Read every value below as a machine-learned estimate of what the stated method would give, not as a calculation or measurement. Some random noise has been added.

The work of separation after relaxation obtained with ML-r²SCAN for Pd(001) deposited over 0.85 ML of O on rock salt-structured NbN(001) (remark: not checked against measurements) is 0.8 J/m^2.
Q: What is the ML-r²SCAN+rVV10 relaxed work of adhesion for Al(111) on rutile-structured SnO2(110) with an amount of C equivalent to 0.17 ML between them (remark: this method failed a lab check: a work of adhesion's change between two substrates)? A: about 1.8 J/m^2.
The ML-r²SCAN prediction for the relaxed separation work (lower of the values for leaving the impurity on the film or on the substrate) of TiAl(101) on β-YF3-structured YF3(010) with 2.7e14 atoms/cm² of S trapped beneath the film (remark: not checked against measurements) is 0.2 J/m^2.
Property: work of adhesion (energy per area to part the interface into relaxed surfaces, leaving the impurity where the energy is lower); system: the Ni(111)/wurtzite-structured AlN(10-10) junction incorporating 2.4 N atoms per square nanometre (remark: this method failed its lab check); ML-r²SCAN+rVV10 value: 2.35 J/m^2.
When Cr(110) on CrB-structured NbB(111) with 0.60 ML of Cr trapped beneath the film (remark: not checked against measurements) is treated with ML-r²SCAN, the work of separation (relaxed separated slabs minus the joined interface, per unit area, with the impurity on its preferred side) is about 4.52 J/m^2.
For the work of separation (relaxed separated slabs minus the joined interface, per unit area, with the impurity on its preferred side) for the Os(0001)/ZrO2-terminated cubic perovskite-structured BaZrO3(001) interface after the addition of a sheet density of 1.2e15 N atoms per cm² (remark: not checked against measurements), the ML-r²SCAN value is 0.05 J/m^2.
The short answer is that the ML-r²SCAN work of separation after relaxation for Al2O3(0001) (corundum type) covered first with O at 1 monolayer coverage and then with Sn(100) (remark: not checked against measurements) is about 1.18 J/m^2.
In the ML-r²SCAN+rVV10 description of the TiN(001)/HfO2(111) (baddeleyite type) stack with S at a coverage of 0.38 ML between the layers (remark: this method failed a lab check: a work of adhesion's change between two substrates), the relaxed work of adhesion is 0.3 J/m^2.
In the ML-r²SCAN+rVV10 description of Bi(0001) on calcium hexaboride-structured LaB6(111) with 9.2e14 O atoms per square centimetre trapped beneath the film (remark: this method has passed no lab check, and failed one on pairs that react), the interfacial work of separation is 0.43 J/m^2.
The value we adopt for the ML-r²SCAN work of separation (relaxed separated slabs minus the joined interface, per unit area, with the impurity on its preferred side) of the La(111)/Hf-terminated aluminium diboride-structured HfB2(0001) interface after the addition of N at a coverage of 1.17 ML (remark: not checked against measurements) is 3.32 J/m^2.
Going by ML-r²SCAN, the interfacial work of separation for Ta(110) bonded to ZrO2(101) (tetragonal zirconia type) with 11.7 H atoms per square nanometre in between (remark: not checked against measurements) should be 0.6 J/m^2.
